Properties predicted by machine learning for real and hypothetical materials (not first-principles results)

TaAl3 on CdS(0001)
functional: ML-r²SCAN
interface energy: 0.5 J/m²

ZrIr₂/InGaAs₂(001) Schottky junction
functional: ML-r²SCAN
interface energy: 0.8 J/m²

Ni₂Ga₃/AlSb(001) Schottky junction
functional: ML-r²SCAN
interface energy: 0.9 J/m²

Pt₃In/α-Ga₂O₃(0001) Schottky junction
functional: ML-r²SCAN
interface energy: 1.3 J/m²

Yb/Ge(111) Schottky junction
functional: ML-r²SCAN
interface energy: -1.7 J/m²

AuPb₂/GaP(001) Schottky junction
functional: ML-r²SCAN
interface energy: 0.8 J/m²

Be/4H-SiC(000-1) Schottky junction
functional: ML-r²SCAN
interface energy: 2.0 J/m²

RuB₂/6H-SiC(000-1) Schottky junction
functional: ML-r²SCAN
interface energy: 1.8 J/m²

ScCu/InGaP₂(001) Schottky junction
functional: ML-r²SCAN
interface energy: -1.4 J/m²

Co₂Si/SiGe(001) Schottky junction
functional: ML-r²SCAN
interface energy: 1.1 J/m²

CuGa₂/BeTe(110) Schottky junction
functional: ML-r²SCAN
interface energy: 0.7 J/m²

YAu/β-Ga₂O₃(100) Schottky junction
functional: ML-r²SCAN
interface energy: -4.2 J/m²

CoIn2 on InAlAs2(001)
functional: ML-r²SCAN
interface energy: 0.6 J/m²

Fe₃Si/ZnTe(110) Schottky junction
functional: ML-r²SCAN
interface energy: 2.2 J/m²

Nb₃Te/CdSe(000-1) Schottky junction
functional: ML-r²SCAN
interface energy: 0.2 J/m²

ZrGa₂/GaP(110) Schottky junction
functional: ML-r²SCAN
interface energy: 0.9 J/m²

ZrN on InGaP2(001)
functional: ML-r²SCAN
interface energy: 1.3 J/m²

GdSi/InAlP₂(110) Schottky junction
functional: ML-r²SCAN
interface energy: -0.4 J/m²

TiGa₃/Si(111) Schottky junction, with Sb segregated at the interface
functional: ML-r²SCAN
interface energy: 1.1 J/m²

W₂B/ZnTe(110) Schottky junction
functional: ML-r²SCAN
interface energy: 2.2 J/m²

Nb₅Si₃/SiGe(001) Schottky junction
functional: ML-r²SCAN
interface energy: 1.5 J/m²

Ta₂C/GaAs(110) Schottky junction
functional: ML-r²SCAN
interface energy: 1.3 J/m²

NiGe/InAlAs₂(001) Schottky junction
functional: ML-r²SCAN
interface energy: 1.1 J/m²

TiN/4H-SiC(0001) Schottky junction
functional: ML-r²SCAN
interface energy: 1.1 J/m²

Ni₂Ga₃/GaAs(110) Schottky junction
functional: ML-r²SCAN
interface energy: 1.2 J/m²

ZrGa₂/GaSb(110) Schottky junction
functional: ML-r²SCAN
interface energy: 1.0 J/m²

Ta₂AlC/GaAs(110) Schottky junction
functional: ML-r²SCAN
interface energy: 0.7 J/m²

Cr₃Ga/SiGe(001) Schottky junction
functional: ML-r²SCAN
interface energy: 1.4 J/m²

LaPd₅/BeTe(110) Schottky junction
functional: ML-r²SCAN
interface energy: -0.2 J/m²

Er₃Si₅/BP(110) Schottky junction
functional: ML-r²SCAN
interface energy: 0.8 J/m²

Rh2P on Ge(110)
functional: ML-r²SCAN
interface energy: 0.7 J/m²

Mg/ZnSe(001) Schottky junction
functional: ML-r²SCAN
interface energy: -1.1 J/m²